Note: every value here is a machine-learned estimate of the named method's result; none was calculated or measured. Some random noise has been added.

For the 1NN complex of substitutional Ca on the Si site with interstitial Sc in silicon, the pairing energy (isolated neutral defects minus neutral pair, positive if bound) expected from ML-estimated HSE06 is about 2.87 eV.
Applied to Hf5Si3 (Mn5Si3 type) on Ge(110) with P substituting for Ge at the interface (remark: an idealized interface), ML-estimated r2SCAN gives the segregation energy as -2.1 eV.
The predicted neutral-pair binding energy (positive when the pair is more stable than its separate neutral parts) for a single S interstitial adjacent to the Na_i defect in SiGe (F-43m), using ML-estimated HSE06, is 1.2 eV.
For the Zn_i defect at the interface of Ge(111) with an overlayer of NiGe (remark: an idealized interface), we find the ML-estimated r2SCAN interface segregation energy (lowest-energy interface site minus semiconductor bulk site) to be -2.1 eV.
Next is interstitial O at the boundary between Si(110) and a film of Ta (remark: an idealized interface), where ML-estimated r2SCAN puts the dopant segregation energy (best interface site relative to the semiconductor interior, negative if the interface is preferred) at about -0.67 eV.
The ML-estimated HSE06 prediction for the binding energy of a defect pair in germanium with an extra Li atom between lattice sites next to a single Cu interstitial (remark: all defects neutral) is 0.93 eV.
The ML-estimated r2SCAN+rVV10 number for the relaxed separation work (lower of the values for leaving the impurity on the film or on the substrate) of a film of Ir(111) on antifluorite-type Na2O(111) with N at a coverage of 0.67 ML at the interface (remark: this method failed a lab check: a work of adhesion's change between two substrates) is 0.4 J/m².
Using ML-estimated r2SCAN, we find that the segregation energy (final minus initial energy as the dopant leaves the semiconductor interior for the best interface site) for an interstitial Ru atom at the interface that Ge(001) forms with Cu (fcc) (remark: an idealized interface) is -2.62 eV.
Applied to the Sn(100)/Al-ended V2AlC(0001) (211 MAX structure) stack with an amount of Cl equivalent to 1.17 ML between the layers (remark: this method has passed no lab check, and failed one on pairs that react), ML-estimated r2SCAN+rVV10 gives the relaxed interfacial work of separation as about 1.0 J/m².
